Surrogate-model predictions

- tetragonal ZrO$_{2}$ (101) covered by rhombohedral Sb$_{2}$Te$_{3}$ (0001): ML-predicted r²SCAN+rVV10 work of separation 0.34 J/m²
- orthorhombic CaTiO$_{3}$ (010) covered by W (111) (Im-3m): ML-predicted r²SCAN+rVV10 (remark: this method failed a lab check: work of separation) work of separation 2.56 J/m²
- cubic ScNi$_{2}$ (111) covered by rhombohedral Zr$_{3}$O (0001): ML-predicted r²SCAN+rVV10 work of separation 4.51 J/m²
- hexagonal Ho (10-10) covered by cubic HfMo$_{2}$ (100): ML-predicted r²SCAN+rVV10 work of separation 3.62 J/m²
- P-3m1 MgO2H2(0001) on Fm-3m SnTe(100): ML-predicted r²SCAN+rVV10 work of separation 0.23 J/m²
- cubic Co (100) covered by cubic Ir (100): ML-predicted r²SCAN+rVV10 work of separation 5.17 J/m²
- tungsten carbide-structured MoC (10−11)–La (111) interface: ML-predicted r²SCAN+rVV10 (remark: this method has passed no lab check, and failed one on pairs that react) work of separation 3.03 J/m²
- monoclinic As$_{2}$Te$_{3}$ (001) covered by trigonal BaMg$_{2}$Sb$_{2}$ (10-11): ML-predicted r²SCAN+rVV10 work of separation 0.46 J/m²